a-Ge4Se55Si41 by ML-r2SCAN with HSE06's shift (remark: a learned potential made the glass; this method failed a lab check) -> estimated Tauc gap 2.08 eV
Pt8Zn (space group I4/mmm), (211) surface plane by ML-DFT-r2SCAN -> surface energy γ 1.91 J m-2
Zr (space group P6/mmm), dilute Sn solute by ML-DFT-r2SCAN -> solution enthalpy referenced to the pure solute element -1.23 eV
FeSeF7 (space group Cmc21) by ML-r2SCAN+U (remark: without LO-TO splitting) -> highest phonon wavenumber at q = 0 (without LO–TO splitting) 701 1/cm
Sr4Ga2O7 (space group P21/c) by ML-DFT-HSE06 -> estimated bandgap 4.78 eV
HfMgB (space group P-3m1), (10-11) surface plane by ML-DFT-r2SCAN -> work function 3.71 eV
Ba2Er2Ag4Te7 (space group P21/c) by ML-DFT-r2SCAN (remark: 4f levels left out) -> estimated bandgap 1.19 eV
Li3Pb2F8 (space group P-1) by ML-r2SCAN+rVV10 (remark: without LO-TO splitting) -> highest phonon wavenumber at q = 0 (without LO–TO splitting) 472 1/cm